Machine-learning estimates, not calculations

ML-predicted HSE06 hybrid DFT run on 4H-silicon carbide, Cl interstitial paired with the C vacancy (Clᵢ–V_C) finished: binding energy (positive if they attract) (v_C(0) + Cl_i(+1) → v_C–Cl_i(+1)) = 3.09 eV
ML-HSE06 hybrid DFT run on cubic indium oxide, substitutional K on the In site paired with substitutional Al on the In site (K_In–Al_In) finished: binding energy (positive if they attract) (Fermi level at the conduction band's bottom) = 0.32 eV
ML-HSE06 hybrid DFT run on zircon (ZrSiO₄), N interstitial paired with substitutional Nb on the Zr site (Nᵢ–Nb_Zr) finished: binding energy (positive if they attract) (between neutral defects) = 1.87 eV
ML-estimated HSE06 hybrid DFT run on rhombohedral lanthanum aluminate, Cu interstitial paired with substitutional Br on the O site (Cuᵢ–Br_O) finished: binding energy (positive if they attract) (between neutral defects) = 1.23 eV
ML-estimated HSE06 hybrid DFT run on monoclinic ordered Hf₀.₅Zr₀.₅O₂ [Pc, monoclinic], Co interstitial paired with substitutional C on the O site (Coᵢ–C_O), an ordered alloy finished: binding energy (positive if they attract) (between neutral defects) = 2.63 eV
ML-estimated HSE06 hybrid DFT run on ZB indium phosphide, substitutional N on the P site paired with substitutional Ge on the In site (N_P–Ge_In) finished: binding energy (positive if they attract) (Fermi level at the valence band's top) = -0.13 eV
estimated HSE06 hybrid DFT run on diamond-cubic germanium, Li interstitial paired with substitutional As (Liᵢ–As_Ge) finished: binding energy (positive if they attract) (As_Ge(+1) + Li_i(+1) → As_Ge–Li_i(+2)) = -0.33 eV
ML-HSE06 hybrid DFT run on HfO2 [Pca21], C on O's site next to Na on Hf's site finished: binding energy (positive if they attract) (C_O(+6) + Na_Hf(-3) → C_O–Na_Hf(+3)) = 4.27 eV
surrogate HSE06 hybrid DFT run on beta-gallium oxide [C2/m, monoclinic], substitutional Y on the Ga site paired with substitutional C on the O site (Y_Ga–C_O) finished: binding energy (positive if they attract) (C_O(-2) + Y_Ga(0) → C_O–Y_Ga(-2)) = -0.6 eV
estimated HSE06 hybrid DFT run on α-alumina [R3̄c, rhombohedral], Cl interstitial paired with substitutional Ge on the Al site (Clᵢ–Ge_Al) finished: binding energy (positive if they attract) (Ge_Al(-1) + Cl_i(-1) → Ge_Al–Cl_i(-2)) = 0.55 eV
surrogate HSE06 hybrid DFT run on cubic MgO (magnesium oxide) [Fm3̄m, cubic], substitutional Mn on the Mg site paired with substitutional B on the Mg site (Mn_Mg–B_Mg) finished: binding energy (positive if they attract) (B_Mg(0) + Mn_Mg(-1) → B_Mg–Mn_Mg(-1)) = 1.61 eV
surrogate HSE06 hybrid DFT run on hexagonal lanthanum oxide, substitutional Mg on the La site paired with substitutional Al on the La site (Mg_La–Al_La) finished: binding energy (positive if they attract) (between neutral defects) = 0.26 eV
ML-HSE06 hybrid DFT run on rutile titanium dioxide, vanadium interstitial paired with substitutional Zr on the Ti site finished: binding energy (positive if they attract) (Zr_Ti(0) + vanadium_i(+3) → Zr_Ti–vanadium_i(+3)) = 0.09 eV
ML-predicted HSE06 hybrid DFT run on cubic Cu₂O (cuprous oxide) [Pn3̄m, cubic], substitutional Mg on the Cu site paired with substitutional Cd on the Cu site (Mg_Cu–Cd_Cu) finished: binding energy (positive if they attract) (Fermi level at the conduction band's bottom) = 0.37 eV
estimated HSE06 hybrid DFT run on low quartz (silica), Li interstitial paired with the Li interstitial (Liᵢ–Liᵢ) finished: binding energy (positive if they attract) (Li_i(+1) + Li_i(+1) → Li_i–Li_i(+2)) = -1.17 eV
ML-estimated HSE06 hybrid DFT run on α-gallium nitride, substitutional W on the Ga site paired with substitutional P on the N site (W_Ga–P_N) finished: binding energy (positive if they attract) (Fermi level at mid-gap) = 0.35 eV
surrogate HSE06 hybrid DFT run on bixbyite yttrium oxide, substitutional Sn on the Y site paired with substitutional Si on the Y site (Sn_Y–Si_Y) finished: binding energy (positive if they attract) (Si_Y(+1) + Sn_Y(+1) → Si_Y–Sn_Y(+2)) = 0.4 eV
surrogate HSE06 hybrid DFT run on InGaZnO4 [P2/m], Li on In's site next to Mg on In's site, an ordered alloy finished: binding energy (positive if they attract) (Li_In(-1) + Mg_In(-1) → Li_In–Mg_In(-2)) = -0.13 eV
ML-estimated HSE06 hybrid DFT run on zinc-blende SiGe [F-43m], As on Si's site next to interstitial K, an ordered alloy finished: binding energy (positive if they attract) (As_Si(+1) + K_i(+1) + 2 e⁻ → As_Si–K_i(0)) = 0.13 eV
estimated HSE06 hybrid DFT run on hexagonal germanium dioxide, substitutional Zr on the Ge site paired with substitutional Cl on the O site (Zr_Ge–Cl_O) finished: binding energy (positive if they attract) (Cl_O(+1) + Zr_Ge(+1) → Cl_O–Zr_Ge(+2)) = 0.1 eV
estimated HSE06 hybrid DFT run on molybdenite (molybdenum disulfide) [P6₃/mmc, hexagonal], substitutional Ta on the Mo site paired with substitutional Re on the Mo site (Ta_Mo–Re_Mo) finished: binding energy (positive if they attract) (Re_Mo(0) + Ta_Mo(-1) → Re_Mo–Ta_Mo(-1)) = -0.06 eV
ML-estimated HSE06 hybrid DFT run on diamond cubic silicon [Fd3̄m, cubic], Be interstitial paired with substitutional Zn (Beᵢ–Zn_Si) finished: binding energy (positive if they attract) (between neutral defects) = 2.4 eV
ML-predicted HSE06 hybrid DFT run on zinc-blende GaP [F-43m], As on P's site next to Re on Ga's site finished: binding energy (positive if they attract) (As_P(0) + Re_Ga(0) → As_P–Re_Ga(0)) = 0.28 eV
ML-HSE06 hybrid DFT run on cubic gallium arsenide, As vacancy paired with substitutional Ba on the Ga site (V_As–Ba_Ga) finished: binding energy (positive if they attract) (between neutral defects) = 2.48 eV
estimated HSE06 hybrid DFT run on tetragonal HfSiO₄ (hafnium silicate) [I4₁/amd, tetragonal], Si vacancy paired with substitutional Ga on the Hf site (V_Si–Ga_Hf) finished: binding energy (positive if they attract) (between neutral defects) = 1.19 eV
ML-estimated HSE06 hybrid DFT run on cubic diamond (carbon), K interstitial paired with substitutional Cl (Kᵢ–Cl_C) finished: binding energy (positive if they attract) (Cl_C(-2) + K_i(+1) → Cl_C–K_i(-1)) = 4.35 eV
ML-HSE06 hybrid DFT run on hexagonal boron nitride, substitutional Y on the B site paired with substitutional S on the N site (Y_B–S_N) finished: binding energy (positive if they attract) (S_N(+1) + Y_B(+1) → S_N–Y_B(+2)) = -0.02 eV
ML-estimated HSE06 hybrid DFT run on zinc-blende aluminum arsenide, N interstitial paired with the Al vacancy (Nᵢ–V_Al) finished: binding energy (positive if they attract) (v_Al(0) + N_i(0) → v_Al–N_i(0)) = 1.73 eV
surrogate HSE06 hybrid DFT run on wurtzite aluminum nitride [P6₃mc, hexagonal], substitutional Mn on the Al site paired with substitutional C on the Al site (Mn_Al–C_Al) finished: binding energy (positive if they attract) (Fermi level at the valence band's top) = -0.43 eV
ML-estimated HSE06 hybrid DFT run on monoclinic zirconia, Na interstitial paired with substitutional Cl on the O site (Naᵢ–Cl_O) finished: binding energy (positive if they attract) (Fermi level at the host's own trapped hole's level) = -0.27 eV
estimated HSE06 hybrid DFT run on β-silicon nitride, substitutional O on the N site paired with substitutional Al on the Si site (O_N–Al_Si) finished: binding energy (positive if they attract) (Fermi level at mid-gap) = 1.3 eV